crystal, symmetry, case, method, remark, result
ZnVO3, Cmcm, -, ML-PBEsol+U, -, ε_∞ 3.99
monoclinic Ba₂O₆SnZr, P2₁/c, -, ML-DFT-r2SCAN, -, ε_∞ 4.27
orthorhombic RaSe₄Y₂, Pnma, (112) slab, an ML model of the study of adsorption in HSE06 (starting from r²SCAN+rVV10's structures), -, CO adsorption energy (HSE06) -0.47 eV
trigonal lutetium borate, P3₁, -, ML-r²SCANh, -, enthalpy of formation -3.35 eV atom⁻¹
"AlSb₀.₂₅As₀.₇₅/Al₀.₆₂₅In₀.₃₇₅As heterojunction, (001) orientation, at the in-plane lattice constant of InP", -, -, ML-HSE06 + SOC, this method failed a lab check, conduction band discontinuity ΔE_c (positive if higher in In₀.₃₇₅Al₀.₆₂₅As) -0.02 eV
In₀.₄₁Sn₀.₃₅Si₀.₂₄O₁.₈ glass, -, -, ML-r²SCAN+rVV10, a learned potential made the glass, energy of formation from the elements -2.05 eV atom⁻¹
tetragonal Ga₄Ir₅Zn, P4/mmm, -, ML-DFT-r2SCAN, -, ω_p 4.95 eV
TiVMoGa, F-43m, -, ML-r²SCAN+rVV10, -, estimated bandgap energy 0.00 eV
cubic F₆Fr₂KLu, Fm3̄m, -, ML-DFT-r2SCAN, -, enthalpy of formation -3.59 eV atom⁻¹
orthorhombic BaCuLaTe₃, Pnma, (001) slab, ML-r²SCAN+rVV10, -, valence band maximum below the vacuum level 3.29 eV
In0.1875Ga0.8125As0.3125Sb0.6875/Al0.0625Ga0.9375As0.0625Sb0.9375 on GaP0.3125Sb0.6875(001), -, -, ML-HSE06 + SOC, this method failed a lab check, valence band discontinuity ΔE_v (positive if higher in In₀.₁₈₇₅Ga₀.₈₁₂₅As₀.₃₁₂₅Sb₀.₆₈₇₅) -0.12 eV
amorphous La51Al49 oxynitride with 23% N, -, -, ML-r²SCAN+rVV10, a learned potential made the glass, energy of formation from the elements -2.99 eV atom⁻¹
GeMnTe2, I-42d, (100) surface, ML-DFT-r2SCAN, -, surface energy 0.26 J/m2
Si₀.₆₃Mg₀.₂₃B₀.₁₄O₁.₇ glass, -, -, ML-r²SCAN with HSE06's shift, a learned potential made the glass; this method failed a lab check, estimated Tauc gap 6.68 eV
apatite-type strontium fluorovanadate, -, Ni dopant on a vanadium site (Ni_V), ML-r²SCAN with HSE06 band edges, further charges may be stable, trap level E_t − E_v (+/0) 1.80 eV
Ta (111) contact to ML ZrNCl, -, -, ML-r²SCAN+rVV10, -, rigid work of separation 0.99 J/m2
monoclinic CaGaGe₃, P2₁/m, -, ML-DFT-r2SCAN, -, enthalpy of formation -0.30 eV atom⁻¹
monoclinic Mg₂O₈Sn₃, C2/m, "(311̄) slab, from the bulk band edges", ML-DFT-HSE06, -, valence band maximum below the vacuum level 8.36 eV
Ca (110) on NaMgAs (001), -, -, ML-r²SCAN+rVV10, this method failed a lab check, W_sep 0.48 J/m2
"Pb₀.₅Ca₀.₅ZrO₃/Pb₀.₅Sr₀.₅HfO₃ heterojunction, (001) orientation, at the in-plane lattice constant of PbHfO₃", -, -, an ML model of a dielectric-dependent hybrid + SOC, this method failed a lab check, conduction band discontinuity ΔE_c (positive if higher in Sr₀.₅Pb₀.₅HfO₃) -0.26 eV
tetragonal CdMg₂Se₄Zn, I4̄2m, Al dopant on a Zn site (AlZn), ML-DFT-HSE06, further charges may be stable, trap level E_t − E_v (+/0) 2.71 eV
triclinic H₁₁HfO₁₂Y₃, P1, -, ML-DFT-r2SCAN, without LO-TO splitting, highest optical phonon frequency at Γ 3775 cm⁻¹
W (110) contact to ML BiOCl, -, -, ML-r²SCAN+rVV10, -, rigid work of separation 0.63 J/m2
triclinic Na₂P₆S₂₄SbTi₃, P1, -, ML-r²SCAN+U, -, bulk modulus 17.1 GPa
Gd8Hf3Ti3O24, P1, -, ML-r²SCAN and HSE06, -, total (electronic + ionic) dielectric constant 25.3
FeNi (101)/MgCN₂ (011̄2), -, -, ML-r²SCAN+rVV10 with HSE06 band edges, this method failed a lab check, n-type barrier height 2.28 eV
amorphous La53Si47 oxide, -, -, ML-DFT-HSE06, a learned potential made the glass, estimated gap with tail states 5.66 eV
Ca₀.₆₄Zr₀.₂₆La₀.₁O₁.₃₁ glass, -, -, ML-r²SCAN+rVV10, a learned potential made the glass, density 4.02 g/cm3
monoclinic C₉H₉Br₅O₃, Cc, -, ML-r²SCAN+rVV10, -, electron effective mass m* 6.1 m0
rhombohedral Pd₃Se₂Tl₂, R3̄m, -, ML-DFT-r2SCAN, -, resistivity ρ at 300 K 73 micro-ohm cm
monolayer BiOCl on graphite, -, -, ML-r²SCAN+rVV10 with HSE06 band edges, this method failed a lab check, n-type barrier height -0.01 eV
orthorhombic AsCoNiSn, Pmn2₁, -, ML-DFT-r2SCAN, -, enthalpy of formation -0.17 eV atom⁻¹